Surrogate-model predictions for real and hypothetical materials (not simulated directly)

## TiCu2Al3 [P4/mmm]
ML-r²SCAN results
bulk modulus B<sub>0</sub>: 129 GPa

## monoclinic KLaS<sub>3</sub>Tl<sub>2</sub> [No. 11]
ML-r2SCAN+rVV10 results
bulk modulus B<sub>0</sub>: 26 GPa

## monoclinic LaLiTe<sub>2</sub> [No. 14]
ML-r²SCAN results
bulk modulus B<sub>0</sub>: 37 GPa

## monoclinic RhRuS<sub>4</sub> [No. 14]
ML-r²SCAN results
bulk modulus B<sub>0</sub>: 154 GPa

## orthorhombic CuGeO<sub>2</sub> [No. 74]
ML-r²SCAN results
bulk modulus B<sub>0</sub>: 76 GPa

## tetragonal O<sub>3</sub>VZr<sub>3</sub> [No. 139]
ML-r²SCAN results
bulk modulus B<sub>0</sub>: 200 GPa

## orthorhombic B<sub>2</sub>Co<sub>3</sub>Zr [No. 69]
ML-r2SCAN+rVV10 results
bulk modulus B<sub>0</sub>: 256 GPa

## trigonal Y-Mn-Bi compound YMnBi2 [P-3m1]
ML-r²SCAN results
bulk modulus B<sub>0</sub>: 54 GPa

## hexagonal Ba<sub>4</sub>Nb<sub>2</sub>O<sub>9</sub> [No. 174]
ML-r²SCAN results
bulk modulus B<sub>0</sub>: 78 GPa

## orthorhombic BaCu<sub>2</sub>La<sub>3</sub>N<sub>4</sub> [No. 38]
ML-r²SCAN results
bulk modulus B<sub>0</sub>: 97 GPa

## monoclinic As<sub>2</sub>BiTeY<sub>4</sub> [No. 12]
ML-r2SCAN+rVV10 results
bulk modulus B<sub>0</sub>: 73 GPa

## monoclinic Ba<sub>5</sub>La<sub>3</sub>O<sub>15</sub>TaZn<sub>3</sub> [No. 4]
ML-r²SCAN results
bulk modulus B<sub>0</sub>: 101 GPa